Calculated results with some random noise added

wurtzite AlN, Ge_Al-Ti_Al complex by approximate HSE06 hybrid DFT → (2+/1+) charge transition level below the CBM 2.86 eV
α-Al2O3 [R-3c], La on Al's site next to Zr on Al's site by approximate HSE06 hybrid DFT (remark: some electrons of La_Al–Zr_Al(-2) may be the host's own) → (1-/2-) charge transition level below the CBM 0.04 eV
monoclinic ZrO2, N_O-V_O complex by approximate HSE06 hybrid DFT (remark: the host may rearrange around N_O–v_O(+7); N_O–v_O(+7) may not be converged; N_O–v_O(+6) may not be converged) → (7+/6+) charge transition level below the CBM 4.37 eV
B3 AlAs, V_Al-V_As complex by approximate HSE06 hybrid DFT → (0/2-) charge transition level below the CBM 1 eV
CuAu-I ordered InGaAs2 [P-4m2], Sn on In's site next to a vacancy of In, an ordered alloy by approximate HSE06 hybrid DFT (remark: Sn_In–v_In can rearrange into a lower defect) → (1-/2-) charge transition level below the CBM 0.47 eV
cuprite Cu2O, N_O-N_O complex by approximate HSE06 hybrid DFT → (1-/2-) charge transition level below the CBM 1.13 eV
4H-SiC [P63mc, no. 186], Si_C-F_i complex by approximate HSE06 hybrid DFT → (1+/1-) charge transition level below the CBM 2.16 eV
wurtzite GaN [P63mc], As on N's site next to Mn on Ga's site by approximate HSE06 hybrid DFT → (0/1-) charge transition level below the CBM 0.69 eV
monoclinic Ga2O3, C_O-Ca_Ga complex by approximate HSE06 hybrid DFT (remark: the host may rearrange around C_O–Ca_Ga(+1)) → (1+/0) charge transition level below the CBM 0.66 eV
CaF2 [Fm-3m], O on F's site by approximate HSE06 hybrid DFT (remark: the host may rearrange around O_F(+2); the host may rearrange around O_F(+1)) → (2+/1+) charge transition level below the CBM 8.99 eV
HfO2 [Pca21], N on O's site next to Ti on Hf's site by approximate HSE06 hybrid DFT → (3+/1+) charge transition level below the CBM 3.89 eV
InGaZnO4 [P2/m], Zn on Ga's site next to a vacancy of Ga, an ordered alloy by approximate HSE06 hybrid DFT (remark: the host may rearrange around Zn_Ga–v_Ga(+2); Zn_Ga–v_Ga(+2) has rearranged away from the named sites; Zn_Ga–v_Ga(+1) can rearrange into a lower defect; the host may rearrange around Zn_Ga–v_Ga(+1)) → (2+/1+) charge transition level below the CBM 2.83 eV
quartz (SiO2) [P3221, no. 154], F_O center by approximate HSE06 hybrid DFT → (1+/1-) charge transition level below the CBM 1.74 eV
2H-WSe2, V_Se-H_i complex by approximate HSE06 hybrid DFT → (1+/0) charge transition level below the CBM 1.19 eV
diamond cubic Si [Fd-3m], Ge on Si's site next to interstitial N by approximate HSE06 hybrid DFT → (0/1-) charge transition level below the CBM 0.43 eV
cubic Y2O3 [Ia-3, no. 206], Hf_Y-V_O complex by approximate HSE06 hybrid DFT → (0/1-) charge transition level below the CBM 0.66 eV